Machine-learning estimates for possibly hypothetical materials (not simulated directly)

Compound; Symmetry; Case; Method; Remark; Result
ZnScY2; P4mm; -; ML-r²SCAN; -; estimated band gap 0.00 eV
β-Al1.25In0.5Ga0.25O3/β-Al0.25In0.25Ga1.5O3 on β-Al0.25In0.25Ga1.5O3(−201); -; -; an ML model of a dielectric-dependent hybrid with spin–orbit coupling; this method failed a lab check; conduction band discontinuity ΔEc (positive if higher in β-Al0.25In0.25Ga1.5O3) -0.54 eV
trigonal SrZn2As2(10-11) with a cubic GaAs(111)B overlayer; -; -; ML-r²SCAN+rVV10; this method failed a lab check; separation work 0.89 J/m2
SrYNb; P4/nmm; -; ML-r²SCAN; -; E_f 0.14 eV/atom
Sr3CaO4; Cmmm; O vacancy; ML-HSE06; further charges may be stable; (+/0) charge transition level above the VBM 3.94 eV
(100)-oriented Cr4N5 surface; P-1; -; ML-LDA; -; vacuum work function 5.02 eV
Cmcm ZrGe2(010) on P63mc CdS(0001)A; -; -; ML-r²SCAN+rVV10 with HSE06 band edges; this method failed a lab check; Schottky barrier to the conduction band 0.20 eV
InNdBaO4; R-3m; -; ML-r²SCAN; -; electronic contribution to the dielectric constant from r2SCAN 4.16
a-B–Ca–Si–Y–O (14.9 at.% B, 10.9 at.% Ca, 9.3 at.% Si, 5.2 at.% Y and 59.7 at.% O); -; -; ML-r²SCAN with HSE06's shift; "a learned potential made the glass; this method failed a lab check"; estimated Tauc gap 6.58 eV
Sc8C4S2IBr; Pmm2; -; ML-r²SCAN; -; estimated band gap 0.00 eV
Fm-3m NaBr(100) on I-42d CuGaSe2(110); -; -; ML-r²SCAN+rVV10 with HSE06 band edges; -; valence band discontinuity ΔEv (positive if higher in NaBr) -2.22 eV
Cd(0001) on V2O5(001) (shcherbinaite structure); -; -; ML-r²SCAN+rVV10 with HSE06 band edges; -; Schottky barrier to the conduction band 0.54 eV
Au (gold); Fm-3m; isolated Te impurity; ML-r²SCAN; -; dissolution energy from the elemental solute 0.92 eV
ZnCdSe (6.25% Zn)/In0.1875Ga0.8125As0.875P0.125, strained to InP (001); -; -; ML-HSE06 with spin–orbit coupling; this method failed a lab check; conduction band discontinuity ΔEc (positive if higher in In0.1875Ga0.8125As0.875P0.125) 0.17 eV
ZnCo2N2; C2/m; -; ML-r²SCAN, quasi-harmonic to first order; -; average linear CTE at room temperature (r2SCAN) 9.9 ×10⁻⁶ K⁻¹
Ra4GeSiSe8; Pmc2_1; -; ML-HSE06; -; high-frequency dielectric constant 5.20